{"compound": "Ag(NH₃)I", "space_group": "P2₁/m", "method": "ML-r²SCAN+rVV10", "electron band mass [mₑ]": 0.35}
{"compound": "Ba₄Sb₂O (101) on top of Ta₄AlC₃ (0001)", "method": "ML-r²SCAN+rVV10", "remark": "this method failed a lab check", "work of separation [J/m²]": 1.54}
{"compound": "Y₄Sc₄ZnCo", "space_group": "P2₁/m", "method": "ML-r2SCAN meta-GGA", "average linear thermal expansivity at room temperature [ppm/°C]": 10.3}
{"compound": "Ag₃Sb/CdSe (0001) stack", "method": "ML-r²SCAN with HSE06 band edges", "remark": "this method failed a lab check", "Schottky barrier Φn [eV]": 0.05}
{"compound": "SnSbAs", "space_group": "P4/nmm", "method": "ML-r²SCAN+rVV10", "shear elastic modulus [GPa]": 30.7}
{"compound": "Ag₂MoBiF₈", "space_group": "P2/m", "method": "ML-HSE06 hybrid DFT", "electronic contribution to the dielectric constant": 2.80}
{"compound": "LiMnIr₆", "space_group": "Fm3̄m", "method": "ML-r2SCAN meta-GGA", "shear elastic modulus [GPa]": 153}
{"compound": "La2Ti3O9", "space_group": "P-3c1", "system": "neutral Ti vacancy, Ti-rich", "method": "ML-r2SCAN meta-GGA", "formation energy E_f [eV]": 13.46}
{"compound": "Sc₀.₈Zr₀.₁₄B₀.₀₆O₀.₄₁₅N₀.₇₇ glass", "method": "ML-r²SCAN+rVV10", "remark": "a learned potential made the glass", "Young modulus [GPa]": 149}
{"compound": "HfMnSiH", "space_group": "F222", "system": "(100) face", "method": "ML-r2SCAN meta-GGA", "work function [eV]": 4.19}
{"compound": "TaMnC", "space_group": "P4/nmm", "method": "ML-r2SCAN meta-GGA", "shear elastic modulus [GPa]": 138}
{"compound": "NaAcMo₂O₈", "space_group": "I4̄", "method": "ML-r2SCAN meta-GGA", "remark": "without LO-TO splitting", "highest Γ-point phonon frequency [cm-1]": 906}